Estimates, from a fitted model

ML-estimated total thermal conductivity [W m⁻¹ K⁻¹]:
ZnSnP0.26As1.74 is 2.50
Zr2CoO5 is 3.54
Cd0.98Mg0.02Te is 3.43
Mo(ClO)2 is 2.12
Al2PtO4 is 10.7
BeAl1.99Cr0.01O4 is 31.2
Al0.86B0.14N is 10.2
BiTe0.92S0.08 is 0.66
LiC3Cl10 is 1.33
Mg2Ge0.1Si0.9 (Fm-3m) is 4.65
Li3Sb4Zr3 (I-43d) is 8.3
Sc6FeAs2 is 2.90
SrFSnBiO3 is 1.29
Ba2Si0.4Ge0.6 is 0.51
Bi2CuO6 is 6.3
Cr2GeBi4Te13 is 0.70
Rb0.8V1.2O3 is 1.79
Cs3Bi2I6Br3 is 0.201
Re3S4I is 2.34
PrPd9N2 is 14.5
BaGdSeO is 2.71
LaSbO3 is 2.19
Ga2SSe2 is 1.93
Rb0.4Cs0.6F is 0.79